Estimated by a model fitted to DFT

{"formula": "4H-SiC", "case": "Ba on C's site next to P on Si's site", "xc": "ML-predicted HSE06", "binding energy for all-neutral constituents [eV]": 3.04}